glassy Te₂₅.₄Nb₆.₈O₆₇.₈ by ML-r2SCAN+rVV10 (remark: a learned potential made the glass) → volumetric mass density 5.37 g/cm3
glassy Ga₁₉Si₁₇.₅O₆₃.₅ by ML-r2SCAN+rVV10 (remark: a learned potential made the glass) → volumetric mass density 3.45 g/cm3
glassy molybdenum-lanthanum-nitrogen (71 at.% Mo, 24 at.% La and 5 at.% N) by ML-r2SCAN (remark: a learned potential made the glass) → volumetric mass density 8.40 g/cm3
glassy germanium-arsenic-tellurium (21 at.% Ge, 28 at.% As and 51 at.% Te) by ML-r2SCAN+rVV10 (remark: a learned potential made the glass) → volumetric mass density 5.26 g/cm3
glassy Hf₁₈.₇Al₇.₆Te₄.₂Zr₄.₂O₆₅.₄ by ML-r2SCAN+rVV10 (remark: a learned potential made the glass) → volumetric mass density 7.34 g/cm3
glassy Hf₂₀.₁Na₁₄.₈Mg₈.₇O₅₆.₃ by ML-r2SCAN+rVV10 (remark: a learned potential made the glass) → volumetric mass density 6.41 g/cm3
glassy cobalt-germanium-tellurium-sulfur (18 at.% Co, 44 at.% Ge, 32 at.% Te and 6 at.% S) by ML-r2SCAN+rVV10 (remark: a learned potential made the glass) → volumetric mass density 5.59 g/cm3
glassy Ta₂₆.₈Hf₂O₇₁.₁ by ML-r2SCAN+rVV10 (remark: a learned potential made the glass) → volumetric mass density 7.61 g/cm3